| crystal | space group | functional | refraction index |
|---|---|---|---|
| monoclinic Lu(SeO3)F | P21/c, No. 14 | ML-hybrid DFT (HSE06) | 1.81 |
| Na2TiVBiSe6 | P-1 | ML-hybrid DFT (HSE06) | 2.99 |
| monoclinic NaVO(AsO4) | P21/c, No. 14 | ML-r2SCAN+U and HSE06 | 1.89 |
| rhombohedral La2OSeCl2 | R-3m, No. 166 | ML-hybrid DFT (HSE06) | 2.09 |